Values estimated by a neural network

ML-DFT (r2SCAN) run on amorphous As45Al28La27 oxide (remark: a learned potential made the glass) finished: energy of formation (E_form) = -2.8 eV/atom
ML-r2SCAN+rVV10 with HSE06 band edges run on GaS monolayer supported on Hf(10-10) (remark: this method failed a lab check) finished: barrier height ΦBn = 1.8 eV
ML-DFT (r2SCAN) run on AsAuC (0001) surface [P-3, #147] finished: specific surface energy = 0.1 J m⁻²
ML-DFT (r2SCAN) run on Cu2Ga2Zn7 (100) surface [C2/m, #12] finished: workfunction = 4.4 eV
ML-r2SCANh run on BaO8Si3Sr [P21/c, #14] finished: low-frequency dielectric constant = 8
ML-HSE06 with spin–orbit coupling run on junction between In0.5Ga0.5As and In0.6875Al0.0625Ga0.25As on a (001) In0.75Al0.25As substrate (remark: this method failed a lab check) finished: conduction band offset of In0.6875Al0.0625Ga0.25As with respect to In0.5Ga0.5As = 0.0 eV
ML-r2SCAN with HSE06 band edges run on interface between Ag3Sb and GaN(10-10) (remark: this method failed a lab check) finished: barrier height ΦBn = 1.3 eV
ML-hybrid DFT (HSE06) run on C17H20N2O (-111) surface [P1, #1], from the bulk band edges finished: valence band maximum below the vacuum level = 5.8 eV